Surrogate-model predictions for known or invented materials:

Crystal	Symmetry	Case	Method	Remark	Result
Si$_{0.625}$Ge$_{0.34375}$Sn$_{0.03125}$–Si heterointerface (substrate: Si(001))	-	-	ML-HSE06 + SOC	-	estimated E$_g$(first layer) 0.74 eV
Li3Lu3Pd4Te14	P3m1	-	ML-r2SCAN+rVV10	-	average interband dielectric loss factor ε″ over the 800–2500 nm band 22.8
Ca$_2$TiGa$_4$Te$_6$O$_4$	P-42m	-	ML-DFT (r2SCAN)	-	binding energy of the electron polaron 49 meV
Hf3P2Ga	P4/mmm	-	ML-DFT (r2SCAN)	-	12 component of the elastic stiffness tensor in Voigt notation 84 GPa
C$_{10}$H$_{24}$BrN$_2$NaO$_5$	C2	-	ML-r2SCAN+rVV10 and r2SCAN	-	maximum IR mode intensity 1785 km/mol
CsNb$_4$Br$_{11}$	Pmma	selenium at the bromine position (SeBr)	ML-r2SCAN+rVV10 with HSE06 band edges	further charges may be stable	(0/−1) acceptor level below the conduction band 0.28 eV
cubic ZnS(110) with a rhombohedral ZnPtF$_6$(01-12) overlayer	-	-	ML-r2SCAN+rVV10 with HSE06 band edges	-	conduction band step from the substrate to the film -1.51 eV
Ba$_2$Pd$_4$InSn$_3$	I4/m	-	ML-DFT (r2SCAN)	-	shear sound velocity 1.45 km/s